formula & symmetry & theory & modulus of rigidity (G) [GPa] \\
\hline
SrMg$_{4}$Ga$_{2}$ & #65 & ML-DFT (r2SCAN) & 28.5 \\